Estimated by a model fitted to DFT

[surrogate r²SCAN+rVV10] Pnma Sr2Si(100) covered by Cmcm Ta3N5(001): work of separation W_sep = 1.76 J m-2
[surrogate r²SCAN+rVV10] R-3m NaYS2(0001) covered by R-3m Bi(0001) (remark: this method failed a lab check: work of separation): work of separation W_sep = 0.31 J m-2
[surrogate r²SCAN+rVV10] I4/mcm Mo2B(001) covered by Pnma SrNbO3(010): work of separation W_sep = 4.26 J m-2
[surrogate r²SCAN+rVV10] Fm-3m VN(100) covered by Ccce AuSn4(110): work of separation W_sep = 0.86 J m-2